formula & method & remark & work of adhesion (capped at twice the metal surface energy) [J/m2] \\
\hline
Os(0001) on NbN(001) (rock salt structure) & ML-r²SCAN+rVV10 & this method failed a lab check & 3.46 \\
Na (110) on a Ta₂O₅ (100) substrate & ML-r²SCAN+rVV10 & this method failed a lab check & 0.54 \\